| Crystal | Space group | System | Functional | Remark | Result |
|---|---|---|---|---|---|
| Cu2MgSnTe4 | I-42m | H(i) | an ML model of the study of a defect (r²SCAN+rVV10, against HSE06's band edges) | further charges may be stable | defect formation energy E_f (EF at midgap, most favorable chemical potentials) 1.75 eV |
| BaZnGeS4 | I222 | - | ML-r²SCAN | - | shear modulus of elasticity 18.4 GPa |